Machine-learning estimates, not calculations

PrCd(100) (Pm-3m)/LiZn(111) (Fd-3m) stack
functional: surrogate r²SCAN+rVV10
work of separation: 1.5 J/m^2

I4/mmm Ba2PbO4(110) on F-43m InAs(110)
functional: surrogate r²SCAN+rVV10
work of separation: 1.2 J/m^2

Au(111) on SrF2(110) (fluorite structure)
functional: surrogate r²SCAN+rVV10
remark: this method failed a lab check: a work of adhesion's change between two substrates
work of separation: 0.4 J/m^2

P63/mmc NiSb(10-10) on Pna21 ZnSiN2(120)
functional: surrogate r²SCAN+rVV10
remark: this method failed a lab check: work of separation
work of separation: 1.3 J/m^2

bismuth metasilicate (110) (Cmc2_1)/tin telluride (110) (Fm-3m) stack
functional: surrogate r²SCAN+rVV10
work of separation: 0.6 J/m^2

scandium digermanide (010) (Cmcm)/magnesium hydride (110) (P4_2/mnm) stack
functional: surrogate r²SCAN+rVV10
remark: this method failed a lab check: work of separation
work of separation: 1.1 J/m^2

ditungsten carbide (111) (Pbcn)/NdPdBi(110) (F-43m) stack
functional: surrogate r²SCAN+rVV10
remark: this method failed a lab check: work of separation
work of separation: 2.7 J/m^2

Cu3Al(021) (Pmmn)/ruthenium diphosphide (010) (Pnnm) stack
functional: surrogate r²SCAN+rVV10
remark: this method failed a lab check: work of separation
work of separation: 2.4 J/m^2

P4/mmm TaRu(111) on Cmc21 Ag5SbS4(010)
functional: surrogate r²SCAN+rVV10
remark: this method failed a lab check: work of separation
work of separation: 2.9 J/m^2

I4/mmm Y2BiO2(001) on P42/nmc HfO2(100)
functional: surrogate r²SCAN+rVV10
remark: this method failed a lab check: work of separation
work of separation: 1.6 J/m^2

niobium arsenide (101) (I4_1md)/AuSn4(010) (Ccce) stack
functional: surrogate r²SCAN+rVV10
work of separation: 1.7 J/m^2

I4/mmm WSi2(110) on Pbam Ru5Si3(110)
functional: surrogate r²SCAN+rVV10
work of separation: 4.8 J/m^2

potassium magnesium hydride (110) (Pm-3m)/antimony trisulfide (100) (Pnma) stack
functional: surrogate r²SCAN+rVV10
work of separation: 0.5 J/m^2

tantalum(110) (Im-3m)/Ba2Nb5O9(001) (P4/mmm) stack
functional: surrogate r²SCAN+rVV10
work of separation: 2.4 J/m^2

TiRe(111) (Pm-3m)/AlGaN2(100) (Pmc2_1) [wurtzite (11-20)] stack
functional: surrogate r²SCAN+rVV10
remark: this method failed a lab check: work of separation
work of separation: 3.5 J/m^2

Ni5Ge3(110) (C2)/zirconium disulfide (0001) (P-3m1) stack
functional: surrogate r²SCAN+rVV10
remark: this method failed a lab check: work of separation
work of separation: 1 J/m^2

sodium iodide (110) (Fm-3m)/strontium cyanamide (01-12) (R-3m) stack
functional: surrogate r²SCAN+rVV10
work of separation: 0.4 J/m^2

Pt(001) on WO3(−101) (monoclinic tungsten trioxide structure)
functional: surrogate r²SCAN+rVV10
remark: this method failed a lab check: a work of adhesion's change between two substrates
work of separation: 0.6 J/m^2

LaRu2(110) (Fd-3m)/sodium magnesium fluoride (001) (Pnma) stack
functional: surrogate r²SCAN+rVV10
remark: this method failed a lab check: work of separation
work of separation: 0.9 J/m^2

Ag3Sn(021) (Pmmn)/gallium nitride (110) (F-43m) stack
functional: surrogate r²SCAN+rVV10
remark: this method failed a lab check: work of separation
work of separation: 1.2 J/m^2

beryllium(10-10) (P6_3/mmc)/nickel arsenide (10-11) (P6_3/mmc) stack
functional: surrogate r²SCAN+rVV10
work of separation: 2.7 J/m^2

tungsten(100) (Im-3m)/Nb3Au(100) (Pm-3n) stack
functional: surrogate r²SCAN+rVV10
work of separation: 5.7 J/m^2

strontium selenide (100) (Fm-3m)/gallium antimonide (110) (F-43m) stack
functional: surrogate r²SCAN+rVV10
work of separation: 0.3 J/m^2

Nb3Si2(100) (P4/mbm)/magnesium diboride (10-10) (P6/mmm) stack
functional: surrogate r²SCAN+rVV10
work of separation: 4.5 J/m^2